# Neural-network predictions for possibly hypothetical materials (not first-principles results)

Compound, Symmetry, Method, Result
tetragonal MgTi4Co5, "P4/mmm, No. 123", ML-r²SCAN+rVV10, plasma energy ħω_p 3.17 eV
ScIr2Cu, P4/mmm, ML-r²SCAN, plasma energy ħω_p 5.52 eV
hexagonal Sc5SiAl3, "P6_3/mcm, No. 193", ML-r²SCAN, plasma energy ħω_p 2.43 eV
trigonal BaSrCa, "P3m1, No. 156", ML-r²SCAN, plasma energy ħω_p 1.78 eV
tetragonal Hf6Ti4Ru3Rh4Au5, "P4/mmm, No. 123", ML-r²SCAN, plasma energy ħω_p 3.25 eV
Ba3Sr3Pd2Rh, I4mm, ML-r²SCAN, plasma energy ħω_p 2.21 eV
trigonal Y10Hf3Sc5Au18, "P-3m1, No. 164", ML-r²SCAN, plasma energy ħω_p 3.05 eV
rhombohedral Y2Zn16Si, "R3m, No. 160", ML-r²SCAN, plasma energy ħω_p 4.10 eV
orthorhombic YV15Ga4Fe4Mo3, "Amm2, No. 38", "ML-r²SCAN, from the Fermi surface", average plasma frequency ω_p 1.76 eV
orthorhombic Sc2Al7In3GaPd6, "Imm2, No. 44", ML-r²SCAN, plasma energy ħω_p 3.90 eV
tetragonal Ca5Rh2Ag, "I4/mcm, No. 140", ML-r²SCAN, plasma energy ħω_p 2.60 eV
orthorhombic ZnPt2RhO6, "Cmmm, No. 65", ML-r²SCAN, plasma energy ħω_p 2.28 eV